Estimates, from a fitted model

Table. ML-estimated a-axis lattice constant [angstroms].
SnNb (Im-3m), 5.86
Tb3Ni29Si4B10 (P4/nmm), 10.7
AgAuC2N2 (R-3), 5.85
Cr0.92Nb0.08 (Im-3m), 6.5
BaLi1.77Cd11.23 (Fm-3c), 12.1
Na0.94Ti0.76Ni0.24O2 (R-3m), 4.17
KCuP3S9 (R3), 10.1
Li2As4Pd3O14 (P4/n), 7.2
TmLa2BrO4 (P4/mmm), 4.01
Zn2Pd14S9 (I4/m), 9.2
EuFe2Sb2 (I4/mmm), 4.20
Fe0.315Mn0.315Ni0.32Co0.05 (Fm-3m), 3.96
Ba6In6SrSe16 (P-6), 10.0
Tb33Fe13B18C34 (Im-3m), 5.32
Ho2NGe2 (P4/mbm), 6.5
Cr2CN (P6_3/mmc), 3.21